Machine-learning estimates, not calculations

* P21/c Sr2B2O5(001) on I-42d CuGaS2(110): surrogate r²SCAN+rVV10 work per unit area to separate the interface into two free surfaces 0.95 J/m²
* I41/amd WB(001) covered by I4/mmm TiH2(112): surrogate r²SCAN+rVV10 work per unit area to separate the interface into two free surfaces 3.11 J/m²
* C2221 BaNb2O6(001) covered by Pnma FeB(110): surrogate r²SCAN+rVV10 (remark: this method failed a lab check: work of separation) work per unit area to separate the interface into two free surfaces 2.05 J/m²
* Fm-3m Rh(111) covered by Fm-3m Au(110): surrogate r²SCAN+rVV10 work per unit area to separate the interface into two free surfaces 3.06 J/m²
* Pm-3m PrHg(110) covered by P6/mmm HfB2(11-20): surrogate r²SCAN+rVV10 work per unit area to separate the interface into two free surfaces 2.63 J/m²
* Pm-3m MgAu(110) on I-42d CuAlSe2(101): surrogate r²SCAN+rVV10 (remark: this method failed a lab check: work of separation) work per unit area to separate the interface into two free surfaces 0.89 J/m²
* P-3m1 Ni2In3(10-10) on Pnnm CaBr2(100): surrogate r²SCAN+rVV10 (remark: this method failed a lab check: work of separation) work per unit area to separate the interface into two free surfaces 0.36 J/m²
* Pnma SrRuO3(100) covered by Fd-3m ZrMo2(100): surrogate r²SCAN+rVV10 work per unit area to separate the interface into two free surfaces 3.76 J/m²
* C2/m Pt3Si(11-1) covered by P6/mmm YbSi2(10-11): surrogate r²SCAN+rVV10 work per unit area to separate the interface into two free surfaces 2.97 J/m²
* F-43m ScNiSb(100) covered by P42/mnm RuO2(110): surrogate r²SCAN+rVV10 (remark: this method failed a lab check: work of separation) work per unit area to separate the interface into two free surfaces 2.71 J/m²
* P63/mmc Ta2GaC(0001) on Pm-3m SrTiO3(100): surrogate r²SCAN+rVV10 (remark: this method failed a lab check: work of separation) work per unit area to separate the interface into two free surfaces 3.03 J/m²
* Pnma BaI2(001) covered by Fm-3m Rh2P(111): surrogate r²SCAN+rVV10 (remark: this method failed a lab check: work of separation) work per unit area to separate the interface into two free surfaces 0.72 J/m²